Machine-learning estimates for materials that may not exist (not simulated directly).

Calculations on CrSbTe3 in #62 (for T = 300 K) with ML-r²SCAN+rVV10 yield a frequency below which heat is carried (90%) of 86 cm-1.